Compound & Symmetry & Theory & Result \\
\hline
Y7As3Se6 & Cm & ML-r2SCAN shifted to the HSE06 gap & predicted excess of the optical onset over the energy gap 0.695 eV \\
Fr$_{2}$O$_{2}$Pb & C2/c & ML-DD-r2SCANH with spin-orbit coupling & smallest vertical gap relative to the band gap E$_{g}$, both from DD-r2SCANH 0.050 eV \\
La$_{2}$O$_{6}$W & P4$_{2}$/mnm & ML-r²SCAN & width of the largest phonon bandgap 60 1/cm \\
Al$_{2}$NiSe$_{4}$ & P-3m1 & ML-r2SCAN+rVV10 & gap to the next-higher conduction band in the same spin channel 0.01 eV \\
Be$_{17}$O$_{29}$Sr$_{12}$ & F-43m & ML-r²SCAN & crystal density 3.74 g cm⁻³ \\
Mg6Al5V4F40 & P4mm & ML-r²SCAN & F$_{vib}$(600 K) -53 meV/atom \\
Mg9Zn3In8Se24 & C2221 & ML-r2SCAN+rVV10 & elastic anisotropy index Aᵁ 0.89 \\
film of NbRh$_{3}$(110) on trigonal SiO$_{2}$(10-11), fit 2 & - & ML-r2SCAN+rVV10 & closest atomic contact across the interface 1.97 Å \\